ML-r2SCAN gives amorphous Mg47In37Zn16 oxide (remark: a learned potential made the glass) a static dielectric constant ε0 of 12.8.
ML-r2SCAN predicts that a-(CaO)0.428(SiO2)0.385(B2O3)0.07(ZrO2)0.118 (remark: a learned potential made the glass) has a static dielectric constant ε0 of 9.4.